All values below are estimates from a machine-learned model of what the named method would give, not calculations or measurements. Some random noise has been added.

For an interstitial Cr atom attached to a cluster of three Sn substituted next to a vacancy in diamond-cubic Ge (Fd-3m) (remark: all defects neutral), the estimated HSE06 hybrid DFT stepwise interstitial binding energy is 2.3 eV.
Based on estimated HSE06 hybrid DFT, the association energy for neutral defects (energy released on pairing) for the zirconium-carbon pair (Zr_i–C_Si) in zinc-blende SiGe (long-range-ordered alloy) is estimated at 0.6 eV.
Estimated HSE06 hybrid DFT vacancy-dopant cluster binding energy (amount by which the neutral cluster lies below all its isolated neutral parts) for the Be3AsV cluster in diamond cubic Si (Fd-3m): about 6.1 eV.
The table lists the estimated HSE06 hybrid DFT binding energy Eb (neutral pair from neutral constituents, positive = bound) for the Fe-Sn pair (Fe_Ge–Sn_Ge) in diamond-cubic Ge (No. 227) as 0.4 eV.
Based on estimated r2SCAN meta-GGA, the relaxed work of adhesion for the Bi(0001)/Mo-terminated SrMoO3(001) (cubic perovskite type) interface with Zr at 5.5 atoms per nm² (remark: not checked against measurements) is estimated at about 2.1 J m-2.
